# ML estimates for materials that may not exist

VCoSi/AlGaN₂(101̄0) interface
functional: ML-DFT-r2SCAN
interfacial energy σ: 2.59 J m⁻²

WRh₃/InP(001) interface
functional: ML-DFT-r2SCAN
interfacial energy σ: 0.16 J m⁻²

Hf2Ga on β-Ga2O3(001)
functional: ML-DFT-r2SCAN
interfacial energy σ: -2.37 J m⁻²

Cr₃Ga/ZnO(0001̄) interface
functional: ML-DFT-r2SCAN
interfacial energy σ: 1.18 J m⁻²

PdCu₃/c-BN(001) interface
functional: ML-DFT-r2SCAN
interfacial energy σ: 4.68 J m⁻²

NbCrN/4H-SiC(0001) interface
functional: ML-DFT-r2SCAN
interfacial energy σ: 0.43 J m⁻²

YNi on AlGaSb2(110)
functional: ML-DFT-r2SCAN
interfacial energy σ: -0.71 J m⁻²

ScPt/InAlAs₂(110) interface
functional: ML-DFT-r2SCAN
interfacial energy σ: 0.33 J m⁻²

Cu on BAs(001)
functional: ML-DFT-r2SCAN
interfacial energy σ: 1.14 J m⁻²

VPd₃/Si(110) interface, with Se segregated at the interface
functional: ML-DFT-r2SCAN
interfacial energy σ: -0.67 J m⁻²

YIr/ZnO(0001) interface
functional: ML-DFT-r2SCAN
interfacial energy σ: -2.34 J m⁻²

Sc on ZnTe(110)
functional: ML-DFT-r2SCAN
interfacial energy σ: -1.38 J m⁻²

ScPt/6H-SiC(0001̄) interface
functional: ML-DFT-r2SCAN
interfacial energy σ: 1.55 J m⁻²

AuZn on Ge(110)
functional: ML-DFT-r2SCAN
interfacial energy σ: 0.71 J m⁻²

Zr3Au on ZnTe(001)
functional: ML-DFT-r2SCAN
interfacial energy σ: 0.11 J m⁻²

Zr3Ir on 3C-SiC(001)
functional: ML-DFT-r2SCAN
interfacial energy σ: 1.19 J m⁻²

VP/ZnS(110) interface
functional: ML-DFT-r2SCAN
interfacial energy σ: 1.38 J m⁻²

Mo₃Os/4H-SiC(0001̄) interface
functional: ML-DFT-r2SCAN
interfacial energy σ: 1.80 J m⁻²

Re₃B/Ge(110) interface
functional: ML-DFT-r2SCAN
interfacial energy σ: 1.69 J m⁻²

Sc₃Si₅/ZnO(0001) interface
functional: ML-DFT-r2SCAN
interfacial energy σ: -4.64 J m⁻²

MgRh on GaN(0001)
functional: ML-DFT-r2SCAN
interfacial energy σ: 1.48 J m⁻²

TaC/Ga₂AsP(001) interface
functional: ML-DFT-r2SCAN
interfacial energy σ: 1.13 J m⁻²

CuZn/Si(110) interface, with Sr segregated at the interface
functional: ML-DFT-r2SCAN
interfacial energy σ: 0.82 J m⁻²

LaSi₂/Ge(001) interface
functional: ML-DFT-r2SCAN
interfacial energy σ: 0.04 J m⁻²

CaGe₂/3C-SiC(110) interface
functional: ML-DFT-r2SCAN
interfacial energy σ: 1.83 J m⁻²

Ba/β-Ga₂O₃(100) interface
functional: ML-DFT-r2SCAN
interfacial energy σ: -4.15 J m⁻²

TaB/InAlP₂(110) interface
functional: ML-DFT-r2SCAN
interfacial energy σ: 1.78 J m⁻²

Ti₃Pd₅/AlAs(001) interface
functional: ML-DFT-r2SCAN
interfacial energy σ: 0.50 J m⁻²

PtGa₂/H-terminated diamond(001) interface
functional: ML-DFT-r2SCAN
interfacial energy σ: 1.27 J m⁻²

Eu on InAlP2(110)
functional: ML-DFT-r2SCAN
interfacial energy σ: -2.39 J m⁻²

AuCu on Si(110), with segregated Sb
functional: ML-DFT-r2SCAN
interfacial energy σ: 0.72 J m⁻²

La/Cd₂SeTe(110) interface
functional: ML-DFT-r2SCAN
interfacial energy σ: -3.85 J m⁻²